BaSnSiS4 (space group P21/m, no. 11), Sc atom occupying a Sn lattice site, under the most favorable growth conditions for the defect
functional: ML-r2SCAN+rVV10 with HSE06 band edges
remark: further charges may be stable
E_f(q = +1, E_F = E_VBM): -0.40 eV

SmOF (space group R-3m), N on O's site, in the growth that favours it most
functional: ML-r2SCAN with HSE06 band edges
remark: further charges may be stable
E_f(q = +1, E_F = E_VBM): 0.28 eV

Ba2CaBi2 (space group Cmc21, no. 36), La atom occupying a Ba lattice site, under the most favorable growth conditions for the defect
functional: ML-r2SCAN+rVV10 with HSE06 band edges
remark: further charges may be stable
E_f(q = +1, E_F = E_VBM): -0.33 eV

Na2MnSe2 (space group Cmc21), interstitial Na, in the growth that favours it most
functional: ML-r2SCAN with HSE06 band edges
remark: further charges may be stable
E_f(q = +1, E_F = E_VBM): -1.15 eV

Ba2SrWO6 (space group R-3, no. 148), C atom occupying an O lattice site, under the most favorable growth conditions for the defect
functional: ML-r2SCAN with HSE06 band edges
remark: further charges may be stable
E_f(q = +1, E_F = E_VBM): 1.19 eV

CdInSbTe (space group R3m, no. 160), H atom occupying a Te lattice site, under the most favorable growth conditions for the defect
functional: ML-r2SCAN+rVV10 with HSE06 band edges
remark: further charges may be stable
E_f(q = +1, E_F = E_VBM): 1.68 eV

NASICON-type BaZr4(PO4)6, Cl atom occupying an O lattice site, under the most favorable growth conditions for the defect
functional: ML-r2SCAN with HSE06 band edges
remark: further charges may be stable
E_f(q = +1, E_F = E_VBM): -2.23 eV

AgZnInTe3 (space group Cm), Sr on Ag's site, in the growth that favours it most
functional: ML-r2SCAN+rVV10 with HSE06 band edges
remark: further charges may be stable
E_f(q = +1, E_F = E_VBM): 1.24 eV

Ti2Pd2GaSb (space group I-42d, no. 122), Ga vacancy, under the most favorable growth conditions for the defect
functional: ML-r2SCAN with HSE06 band edges
remark: further charges may be stable
E_f(q = +1, E_F = E_VBM): 2.53 eV

KSb(PO4)2 (space group P-3, no. 147), F atom occupying an O lattice site, under the most favorable growth conditions for the defect
functional: ML-r2SCAN with HSE06 band edges
remark: further charges may be stable
E_f(q = +1, E_F = E_VBM): -2.05 eV

MgHgCd2Se4 (space group I-42m, no. 121), I atom occupying a Cd lattice site, under the most favorable growth conditions for the defect
functional: ML-r2SCAN+rVV10 with HSE06 band edges
remark: further charges may be stable
E_f(q = +1, E_F = E_VBM): 0.49 eV

Ba2TiSiP4 (space group C2), Ca on Ba's site, in the growth that favours it most
functional: ML-r2SCAN+rVV10 with HSE06 band edges
remark: further charges may be stable
E_f(q = +1, E_F = E_VBM): 0.64 eV

LiSb (space group P63mc, no. 186), Sb on the Li site, under the most favorable growth conditions for the defect
functional: ML-r2SCAN+rVV10 with HSE06 band edges
remark: further charges may be stable
E_f(q = +1, E_F = E_VBM): 1.26 eV

Al2SiO5 (space group P-1, no. 2), Ru atom occupying an Al lattice site, under the most favorable growth conditions for the defect
functional: ML-r2SCAN with HSE06 band edges
remark: further charges may be stable
E_f(q = +1, E_F = E_VBM): -1.52 eV

Ca3(AsO4)2 (space group P21/c), interstitial H, in the growth that favours it most
functional: ML-r2SCAN with HSE06 band edges
remark: further charges may be stable
E_f(q = +1, E_F = E_VBM): -2.39 eV

GeAsSe (space group C2/m, no. 12), Te atom occupying a Se lattice site, under the most favorable growth conditions for the defect
functional: ML-r2SCAN+rVV10 with HSE06 band edges
remark: further charges may be stable
E_f(q = +1, E_F = E_VBM): 0.42 eV

CaSn2F6 (space group P-1), Sr on Ca's site, in the growth that favours it most
functional: ML-r2SCAN+rVV10 with HSE06 band edges
remark: further charges may be stable
E_f(q = +1, E_F = E_VBM): -0.30 eV

CdZnS2 (space group Pmn21, no. 31), Zn on the Cd site, under the most favorable growth conditions for the defect
functional: ML-r2SCAN with HSE06 band edges
remark: further charges may be stable
E_f(q = +1, E_F = E_VBM): 0.20 eV

Cu2AlBS4 (space group I-4, no. 82), H at an interstitial site, under the most favorable growth conditions for the defect
functional: ML-r2SCAN with HSE06 band edges
remark: further charges may be stable
E_f(q = +1, E_F = E_VBM): 0.92 eV

wurtz-stannite AgCd2GaS4, Li atom occupying a Cd lattice site, under the most favorable growth conditions for the defect
functional: ML-r2SCAN with HSE06 band edges
remark: further charges may be stable
E_f(q = +1, E_F = E_VBM): 1.13 eV

Ag2CdSnSeS3 (space group Cm, no. 8), Cr atom occupying a Sn lattice site, under the most favorable growth conditions for the defect
functional: ML-r2SCAN+rVV10 with HSE06 band edges
remark: further charges may be stable
E_f(q = +1, E_F = E_VBM): 1.51 eV

garnet-type Ca3Zn3Te2O12, Cl atom occupying an O lattice site, under the most favorable growth conditions for the defect
functional: ML-r2SCAN with HSE06 band edges
remark: further charges may be stable
E_f(q = +1, E_F = E_VBM): -0.71 eV

InGaSb2 (space group P-4m2, no. 115), Sn atom occupying an In lattice site, under the most favorable growth conditions for the defect
functional: ML-r2SCAN with HSE06 band edges
remark: further charges may be stable
E_f(q = +1, E_F = E_VBM): -0.08 eV

BaLa2PtO5 (space group P4/mbm, no. 127), vanadium atom occupying a Pt lattice site, under the most favorable growth conditions for the defect
functional: ML-r2SCAN with HSE06 band edges
remark: further charges may be stable
E_f(q = +1, E_F = E_VBM): 2.97 eV